Estimated by a model fitted to DFT

Q: What does ML-HSE06 give for the (F(Ge) + S(Ge)) complex in diamond-cubic germanium [Fd-3m]?
A: The pairing energy (positive = bound) for F(Ge)¹⁺ + S(Ge)⁰ → (F(Ge)-S(Ge))¹⁺ is 2.42 eV.

Task: estimate the ML-HSE06 result for the (Sr(W) + Ti(W)) complex in 2H-tungsten disulphide [P6_3/mmc].
Answer: pairing energy (positive = bound) for Fermi energy at the conduction band edge -1.35 eV

Task: estimate the ML-estimated HSE06 result for the (Al(Si) + H(i)) complex in α-quartz silicon dioxide [P3_221].
Answer: pairing energy (positive = bound) for Al(Si)¹⁻ + H(i)¹⁻ → (Al(Si)-H(i))²⁻ -0.9 eV

Q: What does surrogate HSE06 give for the (Li(Al) + Mn(Al)) complex in sapphire (aluminum oxide)?
A: The pairing energy (positive = bound) for Li(Al)¹⁺ + Mn(Al)¹⁺ → (Li(Al)-Mn(Al))²⁺ is 0.77 eV.

Task: estimate the ML-predicted HSE06 result for the (Cl(N) + V(Al)) complex in 2H-aluminum nitride.
Answer: pairing energy (positive = bound) for Cl(N)²⁺ + V(Al)⁰ → (Cl(N)-V(Al))²⁺ 2.37 eV

Q: What does ML-HSE06 give for the (As(N) + P(Si)) complex in beta-silicon nitride?
A: The pairing energy (positive = bound) for As(N)⁰ + P(Si)¹⁻ → (As(N)-P(Si))¹⁻ is 1.73 eV.

Task: estimate the ML-estimated HSE06 result for the (Te(O) + Li(i)) complex in α-stannous oxide [P4/nmm].
Answer: pairing energy (positive = bound) for Te(O)⁰ + Li(i)¹⁺ → (Te(O)-Li(i))¹⁺ 0.25 eV

Task: estimate the surrogate HSE06 result for As on Zn's site next to Nb on Zn's site in wurtzite ZnO [P63mc].
Answer: pairing energy (positive = bound) for As(Zn)¹⁺ + Nb(Zn)³⁺ → (As(Zn)-Nb(Zn))⁴⁺ -1.11 eV

Q: What does surrogate HSE06 give for the (Cl(Si) + Mn(i)) complex in diamond cubic silicon [Fd-3m]?
A: The pairing energy (positive = bound) for Cl(Si)¹⁺ + Mn(i)¹⁺ → (Cl(Si)-Mn(i))²⁺ is 1.11 eV.

Q: What does ML-predicted HSE06 give for the (Cl(C) + Cl(C)) complex in 4H-silicon carbide [P6_3mc]?
A: The pairing energy (positive = bound) for Fermi energy at the valence band edge is -3.21 eV.

Task: estimate the surrogate HSE06 result for the (Mg(Sn) + Ti(Sn)) complex in tetragonal rutile stannic oxide.
Answer: pairing energy (positive = bound) for neutral defects 0.7 eV

Q: What does surrogate HSE06 give for the (Be(Hf) + Li(Hf)) complex in m-hafnia?
A: The pairing energy (positive = bound) for Be(Hf)⁰ + Li(Hf)⁰ → (Be(Hf)-Li(Hf))⁰ is 1.58 eV.

Task: estimate the ML-predicted HSE06 result for the (Cd(In) + Mo(In)) complex in cubic indium(III) phosphide [F-43m].
Answer: pairing energy (positive = bound) for Fermi energy at mid-gap 0.45 eV

Task: estimate the ML-estimated HSE06 result for the (Ti(Mg) + Mn(i)) complex in rock-salt magnesia.
Answer: pairing energy (positive = bound) for Ti(Mg)⁰ + Mn(i)⁰ → (Ti(Mg)-Mn(i))⁰ 0.73 eV

Task: estimate the surrogate HSE06 result for N on O's site next to Se on O's site in monoclinic ZrO2 [P21/c].
Answer: pairing energy (positive = bound) for neutral defects 0.56 eV

Q: What does estimated HSE06 give for the (B(Mo) + P(S)) complex in 2H-molybdenum disulphide [P6_3/mmc]?
A: The pairing energy (positive = bound) for B(Mo)²⁻ + P(S)¹⁻ → (B(Mo)-P(S))³⁻ is -0.44 eV.

Task: estimate the estimated HSE06 result for the (N(As) + W(Ga)) complex in ZB gallium(III) arsenide.
Answer: pairing energy (positive = bound) for N(As)⁰ + W(Ga)¹⁻ → (N(As)-W(Ga))¹⁻ 0.64 eV

Q: What does estimated HSE06 give for the (O(N) + Be(i)) complex in hexagonal gallium(III) nitride?
A: The pairing energy (positive = bound) for Fermi energy at the valence band edge is -1.23 eV.

Q: What does ML-estimated HSE06 give for the (Hf(Ga) + Ti(In)) complex in CuAu-I ordered InGaAs2 (long-range-ordered alloy)?
A: The pairing energy (positive = bound) for Hf(Ga)¹⁺ + Ti(In)¹⁺ → (Hf(Ga)-Ti(In))²⁺ is -0.22 eV.

Q: What does surrogate HSE06 give for the (B(La) + Nb(La)) complex in hexagonal lanthana [P-3m1]?
A: The pairing energy (positive = bound) for B(La)⁰ + Nb(La)¹⁺ → (B(La)-Nb(La))¹⁺ is 0.6 eV.

Q: What does ML-predicted HSE06 give for the (Ag(B) + Ca(B)) complex in h-boron nitride [P6_3/mmc]?
A: The pairing energy (positive = bound) for Fermi energy at mid-gap is 0.95 eV.

Q: What does surrogate HSE06 give for the (Be(Zr) + Ta(Hf)) complex in HZO [Pc] (long-range-ordered alloy)?
A: The pairing energy (positive = bound) for Be(Zr)²⁻ + Ta(Hf)³⁻ → (Be(Zr)-Ta(Hf))⁵⁻ is -0.42 eV.

Q: What does ML-estimated HSE06 give for the (Na(Sr) + Cu(i)) complex in antiferrodistortive STO?
A: The pairing energy (positive = bound) for neutral defects is 3.27 eV.

Q: What does estimated HSE06 give for the (Ti(C) + Cu(i)) complex in carbon [Fd-3m]?
A: The pairing energy (positive = bound) for Ti(C)⁰ + Cu(i)⁰ → (Ti(C)-Cu(i))⁰ is 1.17 eV.

Task: estimate the ML-predicted HSE06 result for the (Mo(Ga) + Ga(i)) complex in beta-gallium(III) oxide [C2/m].
Answer: pairing energy (positive = bound) for Mo(Ga)¹⁺ + Ga(i)³⁺ → (Mo(Ga)-Ga(i))⁴⁺ -0.78 eV

Task: estimate the ML-estimated HSE06 result for the (B(Ge) + Ge(i)) complex in zinc-blende SiGe [F-43m] (long-range-ordered alloy).
Answer: pairing energy (positive = bound) for B(Ge)¹⁻ + Ge(i)⁰ → (B(Ge)-Ge(i))¹⁻ 0.59 eV

Q: What does ML-HSE06 give for the (F(O) + Ga(Ge)) complex in α-quartz germania [P3_121]?
A: The pairing energy (positive = bound) for Fermi level at the host's own trapped hole's level is 0.33 eV.

Task: estimate the ML-predicted HSE06 result for interstitial Cr next to interstitial F in Si2N2O [Cmc21].
Answer: pairing energy (positive = bound) for neutral defects 4.14 eV